Surrogate-model predictions

{"formula": "cubic Mo3Si(110)/cubic Si(110) interface", "xc": "ML-estimated r²SCAN+rVV10", "remark": "this method failed a lab check: work of separation", "work of separation W_sep [J/m2]": 3.99}
{"formula": "orthorhombic Ni2Si(100)/rhombohedral IrF3(10-14) interface", "xc": "ML-estimated r²SCAN+rVV10", "remark": "this method failed a lab check: work of separation", "work of separation W_sep [J/m2]": 2.85}
{"formula": "L12 Ni3Si(100)/cubic Ca(111) interface", "xc": "ML-estimated r²SCAN+rVV10", "work of separation W_sep [J/m2]": 2.87}
{"formula": "A15 W(110)/hexagonal TiB2(10-11) interface", "xc": "ML-estimated r²SCAN+rVV10", "work of separation W_sep [J/m2]": 4.45}
{"formula": "Pm-3m TbMg(111) on I4/mmm TiAl3(101)", "xc": "ML-estimated r²SCAN+rVV10", "work of separation W_sep [J/m2]": 2.65}
{"formula": "cementite-type Cr3C(001)/tetragonal Fe2B(101) interface", "xc": "ML-estimated r²SCAN+rVV10", "work of separation W_sep [J/m2]": 5.69}
{"formula": "tetragonal Sn(110)/CrB-type NiB(111) interface", "xc": "ML-estimated r²SCAN+rVV10", "work of separation W_sep [J/m2]": 1.78}
{"formula": "body-centered cubic Nb(100)/cubic Sr3SnO(100) interface", "xc": "ML-estimated r²SCAN+rVV10", "work of separation W_sep [J/m2]": 1.9}
{"formula": "cubic NiMnSb(110)/hexagonal NbSe2(0001) interface", "xc": "ML-estimated r²SCAN+rVV10", "work of separation W_sep [J/m2]": 1.11}
{"formula": "F-43m BP(110) on P-3m1 MgCl2(0001)", "xc": "ML-estimated r²SCAN+rVV10", "work of separation W_sep [J/m2]": 0.22}
{"formula": "P63/mmc Ti(0001) on I4/mcm Hf2Ge(112)", "xc": "ML-estimated r²SCAN+rVV10", "work of separation W_sep [J/m2]": 3.96}
{"formula": "B2 TmTl(100)/hexagonal Sr(10-11) interface", "xc": "ML-estimated r²SCAN+rVV10", "work of separation W_sep [J/m2]": 1.72}
{"formula": "tetragonal Y2BiO2(101)/orthorhombic As2SO6(001) interface", "xc": "ML-estimated r²SCAN+rVV10", "remark": "this method failed a lab check: work of separation", "work of separation W_sep [J/m2]": 0.83}
{"formula": "orthorhombic Pd7Se4(010)/orthorhombic Cr3C2(001) interface", "xc": "ML-estimated r²SCAN+rVV10", "work of separation W_sep [J/m2]": 3.28}
{"formula": "TiO2(101) [I4_1/amd]/tetragonal Ag2BaGeS4(100) interface", "xc": "ML-estimated r²SCAN+rVV10", "work of separation W_sep [J/m2]": 0.33}
{"formula": "monoclinic Ir4Si5(001)/hexagonal Sc2O2S(0001) interface", "xc": "ML-estimated r²SCAN+rVV10", "remark": "this method failed a lab check: work of separation", "work of separation W_sep [J/m2]": 2.14}